Estimates, from a fitted model

For each compound: ML-estimated characteristic Debye temperature [kelvins]; ML-estimated melting point T_m [kelvin]; ML-estimated enthalpy of formation [eV/at.]
Ba3As2 is 180 1597 -1.24
ScCu4Ag is 310 1261 -0.21
CeReO4 is 400 1891 -2.73
GdPdRh is 240 1614 -0.77
Zr3Ge2C is 450 2312 -0.94
Tl0.9Se0.1 (P63/mmc) is 81 535 -0.09
GdNiBi2 is 180 1292 -0.56
CGdMoRuTa is 310 2045 -0.43
VTa2Mo is 280 2397 -0.09
EuCo4Ni3O12 is 530 1547 -1.49
Tm5Al2.25Ru0.75 is 240 1458 -0.46
Y3B7Ru is 670 2449 -0.69
CaHgO is 220 1243 -1.87
Y3Ni7B2 is 400 1503 -0.51
CrSe2Br is 190 921 -0.64
Na7Ti2F15 is 390 871 -3.28
Ca5NiGe2 is 300 1298 -0.55
BCo14Gd2 is 360 1505 -0.14
HoS2Al3 is 380 1560 -1.20
CuIrSi4 is 430 1370 -0.29
NiIr is 390 1958 0.02
Na5Te3 is 200 1133 -1.01
Fe0.19P1.81 is 600 1141 -0.24
Au(MnSn)6 (P6/mmm) is 280 1100 -0.10
Ta9As7Pd (P-6) is 300 2028 -0.51
SrPd2Al2 is 260 1372 -0.77
AlNi2 is 440 1498 -0.49
Ce5Ga3Ag is 190 1165 -0.54
Ni0.4Co0.6Sb2Te4 (Pnma) is 170 812 -0.16
HoSr2Fe3O8 (Pn-3m) is 460 1840 -2.59
Ba2Cu2Co(SeO)2 is 230 1461 -1.53
LaRh2Tl2 is 170 1348 -0.44